About these data: all values are estimated by a machine-learned model of the named method and are neither calculated nor measured. Some random noise has been added.

When the In(101)/Ta$_{2}$O$_{5}$(111) interface with 11.0 atoms/nm² of boron (remark: not checked against measurements) is treated with surrogate DFT (r2SCAN), the relaxed separation work is 0.46 J/m².
For the interface between Mg(0001) and Mo$_{2}$C(111) containing 9.2 nitrogen atoms per square nanometre (remark: this method has passed no lab check, and failed one on pairs that react), the work of separation (relaxed separated slabs minus the joined interface, per unit area, with the impurity on its preferred side) expected from surrogate r2SCAN+rVV10 is 3.0 J/m².
As for CuAu(101) on Zr-terminated ZrB$_{2}$(0001) with 9.0e14 atoms/cm² of chlorine where the two meet (remark: this method has passed no lab check, and failed one on pairs that react), the film-substrate work of separation (including relaxation, with the impurity remaining on the surface where it is more stable) with surrogate r2SCAN+rVV10 comes out at about 0.4 J/m².
The predicted work of adhesion (energy per area to part the interface into relaxed surfaces, leaving the impurity where the energy is lower) for VN(110) covered first with sulfur at a dose of 1.1e15 cm^-2 and then with Cu(001) (remark: this method has passed no lab check, and failed one on pairs that react), using surrogate r2SCAN+rVV10, is 2.2 J/m².
The surrogate DFT (r2SCAN) result for the interfacial work of separation of an interface holding hydrogen at an areal density of 7.9 nm^-2 between Ir(001) and TiO2-terminated BaTiO$_{3}$(001) (remark: not checked against measurements) is 0.2 J/m².
